# ML estimates for materials that may not exist (not calculations)

| compound | theory | n-type SBH [eV] |
|---|---|---|
| Co(0001) on SnO2(100) (rutile structure) | ML-r2SCAN+rVV10 with HSE06 band edges | -0.24 |
| LaOCl(001) (matlockite structure) covered by Cu(001) | ML-r2SCAN+rVV10 with HSE06 band edges | 1.57 |